Estimates for ideal, clean interfaces

formula & method & remark & work of separation [J/m²] \\
\hline
tetragonal Ba$_{2}$ZrS$_{4}$ (001) deposited on orthorhombic YF$_{3}$ (010) & ML-predicted r2SCAN+rVV10 & - & 0.33 \\
cubic ZrC (100) deposited on monoclinic ZrO$_{2}$ (11$\bar{1}$) & ML-predicted r2SCAN+rVV10 & this method failed a lab check: work of separation & 1.32 \\
orthorhombic BaGeO$_{3}$ (001) deposited on rhombohedral NaN$_{3}$ (01$\bar{1}$2) & ML-predicted r2SCAN+rVV10 & - & 0.54 \\
F-43m TiNiSn(110) on Fd-3m Gd2Sn2O7(110) & ML-predicted r2SCAN+rVV10 & - & 1.69 \\
monoclinic NdB$_{3}$O$_{6}$ (10$\bar{1}$) deposited on orthorhombic BaTiO$_{3}$ (100) & ML-predicted r2SCAN+rVV10 & - & 1.2 \\
NiSi (011)/Ce (111) interface & ML-predicted r2SCAN+rVV10 & this method has passed no lab check, and failed one on pairs that react & 3.34 \\
hexagonal Zr (0001) deposited on cubic Co$_{2}$FeSi (100) & ML-predicted r2SCAN+rVV10 & - & 4.37 \\
hexagonal Hf (0001) deposited on rhombohedral TlBiS$_{2}$ (0001) & ML-predicted r2SCAN+rVV10 & this method failed a lab check: work of separation & 0.77 \\